# Learned estimates of DFT results for known or invented materials

crystal	functional	remark	W_sep [J/m²]
SrCl2 (111) [Fm-3m]/AlSb (0001) [P6_3/mmc] interface	ML-r²SCAN+rVV10	this method failed a lab check	0.4
P63/mmc Ru(0001) on Pnma NiGe(001)	ML-r²SCAN+rVV10	this method failed a lab check	3.5
CuTe (001) [Pmmn]/ZrO2 (101) [P4_2/nmc] interface	ML-r²SCAN+rVV10	this method failed a lab check	0.4
TiO2 (112) [I4_1/amd]/BiS2 (10-1) [C2/m] interface	ML-r²SCAN+rVV10	this method failed a lab check	0.6
In6S7 (100) [P2_1/m]/Al2O3 (0001) [R-3c] interface	ML-r²SCAN+rVV10	this method failed a lab check	0.8
TiAl (101) [P4/mmm]/RuGa2 (001) [Fddd] interface, fit 2	ML-r²SCAN+rVV10	this method failed a lab check	3.8
GeSe (100) [Pnma]/Y2Ti2O7 (110) [Fd-3m] interface	ML-r²SCAN+rVV10	this method failed a lab check	0.5
ScSi (001) [Cmcm]/MoTe2 (0001) [P6_3/mmc] interface	ML-r²SCAN+rVV10	this method failed a lab check	0.6
NiTe2 (0001) [P-3m1]/GeTe (111) [Fm-3m] interface	ML-r²SCAN+rVV10	this method failed a lab check	0.5
WSe2 (0001) [P6_3/mmc]/CdF2 (110) [Fm-3m] interface	ML-r²SCAN+rVV10	this method failed a lab check	0.5
HoAs (100) [Fm-3m]/RbSmS2 (0001) [R-3m] interface	ML-r²SCAN+rVV10	this method failed a lab check	0.2
AlP (110) [F-43m]/MgGeF6 (01-12) [R-3] interface, fit 2	ML-r²SCAN+rVV10	this method failed a lab check	0.6